Machine-learning estimates, not calculations

Task: estimate the estimated DFT-HSE06 result for As on Hf's site next to C on O's site in monoclinic HfO2 [P21/c].
Answer: pairing energy (E_F = E_v + E_g/2, positive means attraction) 2.74 eV